Estimated by a model fitted to DFT

Formula  Functional  Remark  Interfacial work of separation [J/m2]
C2/c Nb2O5(100)/R3m Sb2TeSe2(0001)  surrogate r2SCAN+rVV10  -  0.31
Pnma SrRuO3(010) on Pnma ZrGe(010)  surrogate r2SCAN+rVV10  -  3.43
Im-3m Fe(110)/Fd-3m ScNi2(111)  surrogate r2SCAN+rVV10  -  4.31
Pnnm CuSe2(010)/P-3m1 Ho2O2Se(01-11)  surrogate r2SCAN+rVV10  this method failed a lab check: work of separation  0.46
Si-terminated A15-structured Mo3Si(110) with an In(101) overlayer  surrogate r2SCAN+rVV10  this method has passed no lab check, and failed one on pairs that react  1.52
R-3c IrF3(10-14)/Fm-3m MgS(100)  surrogate r2SCAN+rVV10  -  2.27
Co(0001) on NaTaO3(120) (orthorhombic perovskite structure)  surrogate r2SCAN+rVV10  this method failed a lab check: a work of adhesion's change between two substrates  1.08
Cmc21 MoP2(010) on P63mc CdSe(11-20)  surrogate r2SCAN+rVV10  this method failed a lab check: work of separation  0.39
P42/n Zr3Ge(100)/P4/mmm TiAl(110)  surrogate r2SCAN+rVV10  -  3.11
P63/mmc Ho(0001)/Pbcn W2C(101)  surrogate r2SCAN+rVV10  -  4.2
P63/mmc Zr(10-10)/R-3c Ni3C(01-12)  surrogate r2SCAN+rVV10  -  4.57
Fd-3m LaNi2(110)/I4/mcm Ba3SiO5(112)  surrogate r2SCAN+rVV10  this method failed a lab check: work of separation  1.5
Fdd2 Y3Ge5(010)/P4/mbm Nb3B2(110)  surrogate r2SCAN+rVV10  -  2.94
P63mc AlN(11-20)/Pm-3m TlCl(110)  surrogate r2SCAN+rVV10  -  0.64
Fm-3m RbF(100)/Pm-3m KZnF3(100)  surrogate r2SCAN+rVV10  -  1.35
P63/mmc Zr(0001)/P21/c XeF4(10-2)  surrogate r2SCAN+rVV10  this method failed a lab check: work of separation  9.62
P63/mmc Ti2GaN(0001)/P6/mmm YGa2(10-11)  surrogate r2SCAN+rVV10  -  3.36
Fm-3m YH2(110)/Fm-3m HfB12(110)  surrogate r2SCAN+rVV10  -  3.65
Pnma NdScO3(100)/P63/mmc WS2(0001)  surrogate r2SCAN+rVV10  -  0.49
P63/mmc MoTe2(0001)/R-3m KLaO2(0001)  surrogate r2SCAN+rVV10  -  0.27
Fm-3m Ac(110)/P4/nmm LaOF(001)  surrogate r2SCAN+rVV10  this method failed a lab check: work of separation  0.91
P4/nmm AgLaOS(001) on P4/nmm LiOH(001)  surrogate r2SCAN+rVV10  -  0.55
P6/mmm YbSi2(10-11)/Pbam Ru5Si3(110)  surrogate r2SCAN+rVV10  -  3.76
Pm-3m TmAu(111)/Pm-3m LiTl(110)  surrogate r2SCAN+rVV10  -  1.61
I4/mmm MoSi2(101)/Pm-3m Pd3Sn(100)  surrogate r2SCAN+rVV10  -  4.02
P4/mbm Nb3Si2(110) on P63/mmc RhTe(10-11)  surrogate r2SCAN+rVV10  -  3.65
P63/mmc C(0001)/Pnnm CuSe2(101)  surrogate r2SCAN+rVV10  -  0.29
P2/c YTaO4(010)/I222 Ag2BaSnSe4(001)  surrogate r2SCAN+rVV10  -  0.61
P3221 SiO2(10-11)/F-43m ErAuSn(110)  surrogate r2SCAN+rVV10  -  2.66
P4/mmm NbIr(100)/P4/nmm ThOS(001)  surrogate r2SCAN+rVV10  this method failed a lab check: work of separation  2.3
AgMg(110) on CaTiO3(100) (orthorhombic perovskite structure)  surrogate r2SCAN+rVV10  this method failed a lab check: a work of adhesion's change between two substrates  1.05
P4/mmm FePt(101) on P213 PtAl(100)  surrogate r2SCAN+rVV10  -  2.82